Surrogate-model predictions

estimated HSE06 predicts that the Nb(Sn)–Ga(O) pair in rutile SnO2 (P42/mnm) has an association energy (Ga(O)^{+} + Nb(Sn)^{+} ⇌ (Ga(O)-Nb(Sn))^{2+}, positive if bound) of 0.23 eV. ML-estimated HSE06 gives the V(Ge)–Ta(Ge) pair in Ge an association energy (neutral defects, positive if bound) of 1.89 eV. ML-HSE06 predicts that the Fe(Al)–Cl(O) pair in α-Al2O3 has an association energy (Cl(O)^{+} + Fe(Al)^{+} ⇌ (Cl(O)-Fe(Al))^{2+}, positive if bound) of 0.01 eV. ML-estimated HSE06 predicts that the W(Ga)–Sn(Ga) pair in GaN (gallium nitride) has an association energy (neutral defects, positive if bound) of 0.12 eV. estimated HSE06 gives the F(i)–V(O) pair in β-Ga2O3 (C2/m) an association energy (neutral defects, positive if bound) of 2.28 eV. ML-predicted HSE06 gives the V(Ce)–Se(O) pair in ceria (CeO2) an association energy (Se(O)^{2+} + V(Ce)^{0} ⇌ (Se(O)-V(Ce))^{2+}, positive if bound) of 4.95 eV. ML-predicted HSE06 gives the Na(Hf)–La(Hf) pair in ordered Hf0.5Zr0.5O2 (Pc) (an ordered alloy) an association energy (Fermi energy at mid-gap, positive if bound) of -0.34 eV. ML-predicted HSE06 predicts that the P(Hf)–Li(Hf) pair in monoclinic HfO2 has an association energy (Li(Hf)^{3-} + P(Hf)^{-} ⇌ (Li(Hf)-P(Hf))^{4-}, positive if bound) of 0.14 eV. ML-HSE06 predicts that the O(Si)–I(Si) pair in 3C-SiC (F-43m) has an association energy (I(Si)^{+} + O(Si)^{+} ⇌ (I(Si)-O(Si))^{2+}, positive if bound) of 1.21 eV. ML-estimated HSE06 predicts that the O(i)–In(Y) pair in cubic Y2O3 has an association energy (neutral defects, positive if bound) of 0.13 eV. ML-HSE06 gives the Cl(i)–Al(Ga) pair in GaSb (gallium antimonide) an association energy (Al(Ga)^{0} + Cl(i)^{+} ⇌ (Al(Ga)-Cl(i))^{+}, positive if bound) of 0.23 eV. ML-estimated HSE06 predicts that the C(i)–S(O) pair in wurtzite BeO (P63mc) has an association energy (S(O)^{0} + C(i)^{0} ⇌ (S(O)-C(i))^{0}, positive if bound) of 0.93 eV.